| compound | symmetry | theory | electron effective mass m* [m_0] |
|---|---|---|---|
| Br6 Cd1 Sr2 | P-31m | ML-r2SCAN+U+rVV10 | 0.4 |
| Al1 N2 Na1 Zn1 | P2/m | ML-r2SCAN meta-GGA | 0.26 |
| ordered MgTe₀.₄S₀.₆ | Fmmm | ML-r2SCAN+rVV10 | 0.3 |
| vanadomalayaite (CaVSiO₅) | - | ML-r2SCAN+U | 1.7 |
| Ba2TaSbO6 | R3 | ML-r2SCAN meta-GGA | 1.2 |
| ordered Cs₀.₅K₀.₅BiO₂ | C2 | ML-r2SCAN meta-GGA | 0.9 |
| Ca1 O3 Zr1 | Pnma | ML-r2SCAN meta-GGA | 0.8 |
| LaMgGaTe4 | I-4m2 | ML-r2SCAN+rVV10 | 0.27 |
| Br12 Cs2 K1 Na3 Rb6 | P-1 | ML-r2SCAN+rVV10 | 0.4 |
| O11 Sb4 Sr4 | Pm | ML-r2SCAN meta-GGA | 0.7 |
| Ag1 K1 O2 Rb2 | Pnnm | ML-r2SCAN+rVV10 | 0.8 |
| LiSrLaS3 | C2/m | ML-r2SCAN+rVV10 | 0.5 |
| C₁₈H₁₀Cd₂S₄O₁₂ | P-1 | ML-r2SCAN+rVV10 | 7 |
| I3 O9 Tl2 | P-1 | ML-r2SCAN meta-GGA | 1.8 |
| ordered Mg₀.₅Zn₀.₅Al₂O₄ | Pmma | ML-r2SCAN meta-GGA | 0.4 |
| Br1 H16 In14 N1 O4 | P2₁ | ML-r2SCAN+rVV10 | 0.7 |